Compound  Symmetry  System  Method  Remark  Result
ThPtP  F-43m  P and Th on each other's sites, charge: 0  ML-r2SCAN  -  antisite pair formation energy (nearby sites) 5.95 eV
6H-SiC(0001) with a ZrGe overlayer  -  -  ML-r2SCAN with HSE06 band edges  this method failed a lab check  n-type Schottky barrier 0.96 eV
a-Ti21.9W7.4Si1.5O69.1  -  -  ML-r2SCAN+rVV10  a learned potential made the glass  formation energy per atom (E_form) -2.95 eV/atom
RhTe2/1L PdSe2  -  -  ML-r2SCAN+rVV10 with HSE06 band edges  this method failed a lab check  n-type Schottky barrier 1.22 eV
Tb2InGe2  P4/mbm  -  ML-r2SCAN  -  room-temperature resistivity 46.4 μΩ-cm
largely disordered Y3Pt on amorphous HfO2 with 7 O/nm² between them  -  -  ML-r2SCAN  a learned potential made the glass  work of separation W_sep without relaxation 3.79 J/m2
C15H9NO2(010) slab  P-1  from the bulk band edges  ML-HSE06  -  E_vac − E_VBM 5.64 eV
amorphous SiO2–HfO2 dielectric stack incorporating a layer of Ga–Ho–O with cation fractions of 50% Ga and 50% Ho  -  -  ML-r2SCAN  a learned potential made the glass; this method failed a lab check; the HfO2 is largely crystalline  threshold-voltage change (ΔVTH) -0.146 V
Si2NiMg  Fm-3m  -  ML-PBEsol  -  formation energy from the elements -0.16 eV/atom
MgHg2Te3  Cc  -  ML-r2SCAN and r2SCAN+rVV10  -  electronic dielectric constant 9.4
ScCu3  Pm-3m  -  ML-r2SCAN  -  predicted energy band gap 0.00 eV
AlGaSb2(001) with a ScAs overlayer  -  -  ML-r2SCAN  -  specific interfacial energy 0.86 J/m2